Estimates for ideal, clean interfaces

ML-predicted r2SCAN+rVV10 run on P63/mmc Ti2GaN(0001) on P-3m1 Ni2In3(01-11) finished: work of separation = 3.28 J/m²
ML-predicted r2SCAN+rVV10 run on face-centered cubic Al(110)/tetragonal Sn(100) interface finished: work of separation = 1.24 J/m²
ML-predicted r2SCAN+rVV10 run on Cmcm MgTi2O5(001) on Cmc21 Si2N2O(100) finished: work of separation = 2.78 J/m²
ML-predicted r2SCAN+rVV10 run on Cmcm Hf3AlN(021) on Cmcm Zr3AlN(021) finished: work of separation = 4.81 J/m²
ML-predicted r2SCAN+rVV10 run on Pm-3m ScAl3(100) on Fm-3m Xe(100) (remark: this method failed a lab check: work of separation) finished: work of separation = 0.17 J/m²
ML-predicted r2SCAN+rVV10 run on cubic HfB12(100)/cubic AlP(100) interface (remark: this method failed a lab check: work of separation) finished: work of separation = 2.48 J/m²
ML-predicted r2SCAN+rVV10 run on tetragonal Zr5Te4(110)/rhombohedral NaLuS2(10-14) interface (remark: this method failed a lab check: work of separation) finished: work of separation = 0.82 J/m²
ML-predicted r2SCAN+rVV10 run on N-terminated TaN(10−12) (tungsten carbide structure)–RuAl(110) interface (remark: this method has passed no lab check, and failed one on pairs that react) finished: work of separation = 2.79 J/m²
ML-predicted r2SCAN+rVV10 run on tetragonal PdHg(110)/orthorhombic ThSe2(100) interface (remark: this method failed a lab check: work of separation) finished: work of separation = 0.8 J/m²
ML-predicted r2SCAN+rVV10 run on rutile-type RuO2(100)/cubic BeSe(110) interface (remark: this method failed a lab check: work of separation) finished: work of separation = 1.24 J/m²
ML-predicted r2SCAN+rVV10 run on hexagonal PtSn(10-10)/orthorhombic YSi(111) interface finished: work of separation = 1.71 J/m²
ML-predicted r2SCAN+rVV10 run on Cmc21 K2Se3(100) on I-42d ZnGeP2(110) finished: work of separation = 0.77 J/m²